Machine-learning estimates, not calculations

Pd(111)/MnP-type PtSi(111) interface; ML-estimated r²SCAN+rVV10 (remark: this method has passed no lab check, and failed one on pairs that react); separation work 3.5 J m⁻²
hexagonal HfB2(0001)/tetragonal MgF2(101) junction; ML-estimated r²SCAN+rVV10 (remark: this method failed a lab check: work of separation); ideal work of separation (W_sep) 1.5 J m⁻²
F-43m GaP(110) on Pnma YCrO3(100); ML-estimated r²SCAN+rVV10; ideal work of separation (W_sep) 1.6 J m⁻²
Pnma Pt3Ge2(001) on I4/mmm Ba2PbO4(112); ML-estimated r²SCAN+rVV10 (remark: this method failed a lab check: work of separation); ideal work of separation (W_sep) 1.3 J m⁻²